Surrogate-model predictions

## ZrTe(101̄0)/LaCrO₃(001) interface
surrogate r²SCAN+rVV10 results
remark: this method failed a lab check: work of separation
interface separation energy: 0.67 J/m²

## Fm-3m Cu(110) on Pm-3m BaZrO3(100)
surrogate r²SCAN+rVV10 results
remark: this method failed a lab check: work of separation
interface separation energy: 1.33 J/m²

## TiAlN₂(110) [rock salt (100)]/ZnIn₂Se₄(100) interface
surrogate r²SCAN+rVV10 results
remark: this method failed a lab check: work of separation
interface separation energy: 0.87 J/m²

## WC(101̄0)/Y₂SiO₅(101̄) interface
surrogate r²SCAN+rVV10 results
remark: this method failed a lab check: work of separation
interface separation energy: 0.91 J/m²

## P4/mmm Sr2Nb5O9(001) on Fm-3m CaSe(100)
surrogate r²SCAN+rVV10 results
remark: this method failed a lab check: work of separation
interface separation energy: 1.5 J/m²

## HfSi(210)/LaSn₃(110) interface
surrogate r²SCAN+rVV10 results
interface separation energy: 1.57 J/m²

## Ni₃N(0001)/Ca₅P₃O₁₂F(0001) interface
surrogate r²SCAN+rVV10 results
remark: this method failed a lab check: work of separation
interface separation energy: 0.69 J/m²

## YZn(110)/Zn(0001) interface
surrogate r²SCAN+rVV10 results
interface separation energy: 2.11 J/m²

## Fm-3m HfC(100) on P-3m1 Ho2O2Se(01-11)
surrogate r²SCAN+rVV10 results
remark: this method failed a lab check: work of separation
interface separation energy: 1.05 J/m²

## LiPd(101̄1)/hexagonal GaN(101̄0) interface
surrogate r²SCAN+rVV10 results
remark: this method failed a lab check: work of separation
interface separation energy: 1.98 J/m²

## PdTe(101̄0)/SrTiO₃(100) interface
surrogate r²SCAN+rVV10 results
remark: this method failed a lab check: work of separation
interface separation energy: 0.51 J/m²

## Sr₄P₂O(001)/K₃OI(100) interface
surrogate r²SCAN+rVV10 results
interface separation energy: 0.97 J/m²

## BaCl₂(100)/HfGeO₄(001) interface
surrogate r²SCAN+rVV10 results
interface separation energy: 0.59 J/m²

## Fd-3m TiW(110) [bcc (110)] on P2/c InTaO4(110)
surrogate r²SCAN+rVV10 results
remark: this method failed a lab check: work of separation
interface separation energy: 2.55 J/m²

## ScSe(100)/DyNiSb(100) interface
surrogate r²SCAN+rVV10 results
remark: this method failed a lab check: work of separation
interface separation energy: 1.48 J/m²

## Fm-3m Ni(100) on P63/mcm Ti5Si3(10-11)
surrogate r²SCAN+rVV10 results
interface separation energy: 4.62 J/m²

## P6422 TaSi2(10-10) on R-3 TiNb3O6(10-11)
surrogate r²SCAN+rVV10 results
remark: this method failed a lab check: work of separation
interface separation energy: 1.78 J/m²

## CaTiO₃(010)/CuScO₂(112̄0) interface
surrogate r²SCAN+rVV10 results
interface separation energy: 1.68 J/m²

## P42/nmc HgI2(001) on R-3m NaHoS2(10-14)
surrogate r²SCAN+rVV10 results
interface separation energy: 0.22 J/m²

## I4/mmm Gd2BiO2(001) on P213 CoSi(100)
surrogate r²SCAN+rVV10 results
interface separation energy: 2.43 J/m²

## As(0001)/VNi₃(101) interface
surrogate r²SCAN+rVV10 results
interface separation energy: 3.06 J/m²

## Pnma CaTiO3(010) on Pbca PdS2(001)
surrogate r²SCAN+rVV10 results
interface separation energy: 0.68 J/m²

## Fm-3m La(111) on P63/m Si3N4(0001)
surrogate r²SCAN+rVV10 results
remark: this method failed a lab check: work of separation
interface separation energy: 3.61 J/m²

## P63/mmc SrCuAs(10-10) on I-42d MgSiAs2(001)
surrogate r²SCAN+rVV10 results
interface separation energy: 1.44 J/m²

## ScRh₃(111)/Nb₆C₅(021) interface
surrogate r²SCAN+rVV10 results
interface separation energy: 3.92 J/m²

## P-6m2 ZrTe(10-11) on P42/mnm MoO2(100)
surrogate r²SCAN+rVV10 results
interface separation energy: 2.51 J/m²

## Zr₂Ni(110)/Sc₃InN(111) interface
surrogate r²SCAN+rVV10 results
interface separation energy: 3.37 J/m²

## TiN(001)/rock salt-structured TiC(001)
surrogate r²SCAN+rVV10 results
remark: this method has passed no lab check, and failed one on pairs that react
work of interfacial separation per unit area: 1.36 J/m²

## Nb₃Au(100)/Ba₃SiO₅(001) interface
surrogate r²SCAN+rVV10 results
remark: this method failed a lab check: work of separation
interface separation energy: 1.86 J/m²

## TiB(001)/Sr₄P₂O(001) interface
surrogate r²SCAN+rVV10 results
remark: this method failed a lab check: work of separation
interface separation energy: 1.67 J/m²

## Li₃As(101̄0)/Sn₂S₃(001) interface
surrogate r²SCAN+rVV10 results
interface separation energy: 0.62 J/m²

## NiAl(110)/CsO(011) interface
surrogate r²SCAN+rVV10 results
remark: this method failed a lab check: work of separation
interface separation energy: 0.48 J/m²